Surrogate-model predictions

crystal & symmetry & case & theory & result \\
\hline
diamond-cubic Ge & Fd-3m & defect pair of an O substitutional and an In substitutional & ML-estimated HSE06 & binding energy (In_Ge^- + O_Ge^2+ -> (In_Ge–O_Ge)^+, positive if bound) 1.64 eV \\
zircon-type HfSiO4 & - & defect pair of substitutional C on the O site and substitutional Al on the Si site & ML-HSE06 & binding energy (Al_Si^- + C_O^4+ -> (Al_Si–C_O)^3+, positive if bound) 2.57 eV \\
monoclinic HfO2 & - & defect pair of interstitial Li and interstitial Cu & surrogate HSE06 & binding energy (Fermi level at the host's own trapped hole's level, positive if bound) -0.4 eV \\
anatase TiO2 & I41/amd & defect pair of a Ti self-interstitial and substitutional In on the Ti site & ML-predicted HSE06 & binding energy (n-type limit, EF = Ec, positive if bound) 0.36 eV \\
cubic Y2O3 & - & defect pair of substitutional Si on the Y site and substitutional I on the O site & surrogate HSE06 & binding energy (neutral defects, positive if bound) 2.41 eV \\
wurtzite AlN & - & defect pair of interstitial Na and substitutional As on the N site & surrogate HSE06 & binding energy (As_N^0 + Na_i^+ -> (As_N–Na_i)^+, positive if bound) 0.22 eV \\
2H-MoS2 & P63/mmc & Ga on Mo's site next to La on Mo's site & surrogate HSE06 & binding energy (Ga_Mo^2- + La_Mo^- -> (Ga_Mo–La_Mo)^3-, positive if bound) -0.11 eV \\
alpha-Al2O3 & R-3c & defect pair of interstitial Cr and a missing Al atom & ML-estimated HSE06 & binding energy (neutral defects, positive if bound) 10.16 eV \\
wurtzite GaN & - & defect pair of substitutional Re on the Ga site and substitutional In on the Ga site & ML-HSE06 & binding energy (In_Ga^0 + Re_Ga^+ -> (In_Ga–Re_Ga)^+, positive if bound) 0.09 eV \\
hexagonal GeO2 & - & defect pair of a missing Ge atom and substitutional Ti on the Ge site & surrogate HSE06 & binding energy (Ti_Ge^0 + v_Ge^- -> (Ti_Ge–v_Ge)^-, positive if bound) 1.62 eV \\
tetragonal SrTiO3 & - & defect pair of substitutional W on the Ti site and substitutional Fe on the Ti site & estimated HSE06 & binding energy (Fe_Ti^0 + W_Ti^2+ -> (Fe_Ti–W_Ti)^2+, positive if bound) 0.04 eV \\
α-quartz SiO2 & P3221 & defect pair of an O self-interstitial and substitutional Nb on the Si site & ML-HSE06 & binding energy (Nb_Si^+ + O_i^- -> (Nb_Si–O_i)^0, positive if bound) 2.51 eV \\
zinc-blende InP & F-43m & defect pair of substitutional Si on the P site and substitutional As on the In site & ML-HSE06 & binding energy (As_In^+ + Si_P^- -> (As_In–Si_P)^0, positive if bound) 0.85 eV \\
cubic diamond (C) & - & defect pair of interstitial Cl and a S substitutional & ML-estimated HSE06 & binding energy (S_C^2+ + Cl_i^+ -> (S_C–Cl_i)^3+, positive if bound) -2.34 eV \\
2H-WSe2 & - & defect pair of substitutional K on the W site and substitutional F on the Se site & surrogate HSE06 & binding energy (n-type limit, EF = Ec, positive if bound) 2.41 eV \\
bixbyite In2O3 & - & defect pair of a missing In atom and a missing In atom & ML-estimated HSE06 & binding energy (EF = Ev + Eg/2, positive if bound) 1.31 eV \\
rhombohedral perovskite LaAlO3 & - & defect pair of a missing Al atom and an O-on-Al antisite defect & estimated HSE06 & binding energy (neutral defects, positive if bound) 2.57 eV \\
zinc-blende ZnSe & F-43m & Al on Zn's site next to Re on Zn's site & ML-HSE06 & binding energy (neutral defects, positive if bound) 0.57 eV \\
monoclinic Ga2O3 & - & defect pair of interstitial H and substitutional P on the Ga site & ML-predicted HSE06 & binding energy (n-type limit, EF = Ec, positive if bound) 0.85 eV \\
baddeleyite (ZrO2) & - & defect pair of substitutional La on the Zr site and substitutional As on the O site & estimated HSE06 & binding energy (As_O^7+ + La_Zr^- -> (As_O–La_Zr)^6+, positive if bound) 1.74 eV \\
zinc-blende ZnS & F-43m & Si on Zn's site next to Si on Zn's site & ML-predicted HSE06 & binding energy (Si_Zn^0 + Si_Zn^0 -> (Si_Zn–Si_Zn)^0, positive if bound) 0.48 eV \\
zincite (ZnO) & - & defect pair of interstitial Ni and substitutional In on the Zn site & ML-estimated HSE06 & binding energy (In_Zn^+ + Ni_i^0 -> (In_Zn–Ni_i)^+, positive if bound) 0.03 eV \\
ZB GaAs & - & defect pair of substitutional Hf on the Ga site and substitutional Ge on the Ga site & ML-predicted HSE06 & binding energy (Ge_Ga^+ + Hf_Ga^+ -> (Ge_Ga–Hf_Ga)^2+, positive if bound) -0.27 eV \\
InGaZnO4 & P2/m & Ga on Zn's site next to Sr on In's site, an ordered alloy & ML-estimated HSE06 & binding energy (Ga_Zn^+ + Sr_In^- -> (Ga_Zn–Sr_In)^0, positive if bound) 0.35 eV \\
zinc-blende GaSb & - & defect pair of substitutional Sr on the Ga site and a Ga-on-Sb antisite defect & ML-predicted HSE06 & binding energy (n-type limit, EF = Ec, positive if bound) -0.38 eV \\
diamond cubic Si & Fd-3m & Cl on Si's site next to interstitial Cu & ML-predicted HSE06 & binding energy (Cl_Si^0 + Cu_i^+ -> (Cl_Si–Cu_i)^+, positive if bound) 1.05 eV \\
CuAu-I ordered InGaAs2 & P-4m2 & Cl on As's site next to Mg on Ga's site, an ordered alloy & ML-HSE06 & binding energy (neutral defects, positive if bound) 1.71 eV \\
4H-SiC & - & defect pair of substitutional Ti on the Si site and substitutional In on the C site & estimated HSE06 & binding energy (In_C^+ + Ti_Si^0 -> (In_C–Ti_Si)^+, positive if bound) 0.92 eV \\
zinc-blende SiGe & F-43m & defect pair of substitutional vanadium on the Ge site and substitutional S on the Si site, ordered alloy & ML-estimated HSE06 & binding energy (S_Si^2+ + vanadium_Ge^- -> (S_Si–vanadium_Ge)^+, positive if bound) 1.41 eV \\
h-BN & P63/mmc & O on N's site next to Zr on B's site & estimated HSE06 & binding energy (neutral defects, positive if bound) 3.56 eV \\
cubic GaP & - & defect pair of interstitial K and substitutional B on the Ga site & ML-estimated HSE06 & binding energy (B_Ga^0 + K_i^+ -> (B_Ga–K_i)^+, positive if bound) 0.03 eV \\